crystal  symmetry  case  theory  remark  (+/0) thermodynamic transition level below the conduction band edge [eV]
Ag1 O2 Sc1  R-3m, #166  Fe_Sc defect  ML-r2SCAN with HSE06 band edges  further charges may be stable  3.1
gallium arsenide (GaAs)  F-43m, #216  Mo_As defect  ML-HSE06  further charges may be stable  1.1
Bi1 Ca1 Li1  P63mc, #186  La_Ca defect  ML-r2SCAN+rVV10 with HSE06 band edges  further charges may be stable  0.0
tin dioxide (SnO2)  Pbcn, #60  H_i defect  ML-r2SCAN with HSE06 band edges  further charges may be stable  0.0